ML-r2SCAN+rVV10 and r2SCAN gives orthorhombic Rb2Te5 (Cmcm) a Fröhlich electron-phonon coupling parameter for holes of 1.0.
ML-r2SCAN+rVV10 and r2SCAN gives monoclinic Al2As4Ca9Ga4Sb8 (P2_1) a Fröhlich electron-phonon coupling parameter for holes of 0.5.
ML-r2SCAN gives SrTeO4 (Pbcn) a Fröhlich electron-phonon coupling parameter for holes of 7.
ML-r2SCAN gives monoclinic O4ScY (P2/m) a Fröhlich electron-phonon coupling parameter for holes of 4.